A fitted model's guesses:

When monoclinic cerium(IV) germanate in C2/m is calculated with ML-DFT-HSE06, the predicted band gap Eg is 3.40 eV.
We ran ML-DFT-HSE06 on cubic HfSi2N4 in Fd-3m and found that its predicted band gap Eg is 3.53 eV.
When triclinic Si(AsO4)(OH) in P-1 is calculated with ML-DFT-HSE06, the predicted band gap Eg is 5.77 eV.
When tetragonal AuPt5Te12 in P4/m is calculated with ML-DFT-HSE06, the predicted band gap Eg is 0.00 eV.
When tetragonal Rb2Mg17Te18 in P-4m2 is calculated with ML-DFT-HSE06, the predicted band gap Eg is 2.51 eV.
We ran ML-DFT-HSE06 on trigonal Cs2Na12Te7 in P-3 and found that its predicted band gap Eg is 2.59 eV.
When trigonal ScNHBr in P-3m1 is calculated with ML-HSE06+D3, the predicted band gap Eg is 3.39 eV.
When rhombohedral Sr3La4O9 in R3 is calculated with ML-DFT-HSE06, the predicted band gap Eg is 4.68 eV.
We ran ML-GW (G₀W₀@r2SCAN) on rhombohedral BiInSe2 in R3m and found that its predicted band gap Eg is 0.58 eV.
When rhombohedral CuTi2N3 in R-3m is calculated with ML-G0W0 with spin-orbit coupling, the predicted band gap Eg is 0.79 eV.
When triclinic ordered ScTe0.5S2.5 in P1 is calculated with ML-GW (G₀W₀@r2SCAN), the predicted band gap Eg is 2.06 eV.
When MnHfSe4 in P2/m is calculated with ML-DFT-HSE06, the predicted band gap Eg is 0.00 eV.
We ran ML-DFT-HSE06 on monoclinic RbK2GdF6 in C2 and found that its predicted band gap Eg is 7.95 eV.
We ran ML-DFT-HSE06 on Ba2PdF6 in Cmce and found that its predicted band gap Eg is 4.09 eV.
We ran ML-DD-r2SCANH with spin-orbit coupling on monoclinic antimony thiophosphate in C2 and found that its predicted band gap Eg is 2.59 eV.
We ran ML-DFT-HSE06 on orthorhombic BrPdSn in Pnma and found that its predicted band gap Eg is 0.00 eV.
When tetragonal PbTe2 in I4/mcm is calculated with ML-DFT-HSE06, the predicted band gap Eg is 0.00 eV.
When NaAg5MgTe4 in R3m is calculated with ML-DFT-HSE06, the predicted band gap Eg is 0.65 eV.
When rhombohedral Fe3Se3(AsSe4) in R3m is calculated with ML-DFT-HSE06, the predicted band gap Eg is 0.87 eV.
When InAl7As8 in F-43m is calculated with ML-DFT-HSE06, the predicted band gap Eg is 2.10 eV.
When Rb2SiO3 in P21/c is calculated with ML-DFT-HSE06, the predicted band gap Eg is 5.25 eV.
We ran ML-DFT-HSE06 on InCrNbO7 in P-1 and found that its predicted band gap Eg is 3.76 eV.
When Y2Cr2O7(SeO3)2 in P-1 is calculated with ML-DFT-HSE06, the predicted band gap Eg is 3.39 eV.
We ran ML-DFT-HSE06 on NiAu6SeS3 in P6322 and found that its predicted band gap Eg is 1.21 eV.
We ran ML-DFT-HSE06 on triclinic C7H6N4S in P-1 and found that its predicted band gap Eg is 3.34 eV.
We ran ML-DFT-HSE06 on Zr3Pd3Si2 in C2 and found that its predicted band gap Eg is 0.00 eV.
When triclinic Rb4Sr2ThTe2F24 in P-1 is calculated with ML-DFT-HSE06, the predicted band gap Eg is 4.90 eV.
When monoclinic RbNdCaO3 in C2/m is calculated with ML-GW (G₀W₀@r2SCAN) (remark: 4f levels left out), the predicted band gap Eg is 5.58 eV.
When tetragonal ordered AgSbTe1.5Se1.5 in P4/mmm is calculated with ML-DFT-HSE06, the predicted band gap Eg is 0.00 eV.
We ran ML-DFT-HSE06 on orthorhombic CaB5C2N3 in Cmcm and found that its predicted band gap Eg is 1.71 eV.
When monoclinic MgGaAsSe2S3 in Pc is calculated with ML-DD-RSH-CAM, the predicted band gap Eg is 2.99 eV.
When cubic GdBi3O6 in Pa-3 is calculated with ML-DFT-HSE06, the predicted band gap Eg is 3.73 eV.